According to ML-r2SCAN+rVV10, the (100) face of CeNi16O32Si7 (P-43m) (from the bulk band edges) has an ionization potential of 6.60 eV.

At the ML-HSE level, the (100) face of mullite-type Bi2Ga4O9 (from the bulk band edges) shows an ionization potential of 5.86 eV.

At the ML-HSE level, the (010) face of Ca2O3Zn (C2/c) (from the bulk band edges) shows an ionization potential of 4.71 eV.

According to ML-HSE, the (111) face of Ba3MgTe4 (P4/mmm) (from the bulk band edges) has an ionization potential of 4.54 eV.

At the ML-r²SCAN level, the (001) face of ordered InAs0.5P0.5 (I-42d) (from the bulk band edges) shows an ionization potential of 4.90 eV.

At the ML-HSE level, the (010) face of Ca4Ga2O7 (Cmce) (from the bulk band edges) shows an ionization potential of 5.31 eV.

At the ML-HSE level, the (01-12) face of Mg3O6Se (R-3) (from the bulk band edges) shows an ionization potential of 7.38 eV.

At the ML-HSE level, the (001) surface of BeCdS2 (P-4m2) (from the bulk band edges) shows an ionization potential of 5.64 eV.

At the ML-r²SCAN level, the (001) face of Ca2O7P2 (P-1) (from the bulk band edges) shows an ionization potential of 7.60 eV.

At the ML-HSE level, the (22-1) surface of Al2RuO5 (C2/m) (from the bulk band edges) shows an ionization potential of 6.91 eV.

According to ML-HSE, the (10-12) surface of InSnAsO6 (P-31c) (from the bulk band edges) has an ionization potential of 9.09 eV.

At the ML-r²SCAN level, the (110) face of CdO2 (Pa-3) (from the bulk band edges) shows an ionization potential of 5.23 eV.

At the ML-r2SCAN+rVV10 level, the (310) face of Br5Fr4K (I4/m) (from the bulk band edges) shows an ionization potential of 5.67 eV.

According to ML-HSE, the (100) face of CrLi7N4 (P42/nmc) (from the bulk band edges) has an ionization potential of 3.30 eV.

According to ML-r²SCAN, the (120) surface of K3BiO3 (Pmc21) (from the bulk band edges) has an ionization potential of 3.69 eV.

At the ML-r2SCAN+U level, the (100) face of MgO3Pt (Aea2) (from the bulk band edges) shows an ionization potential of 5.99 eV.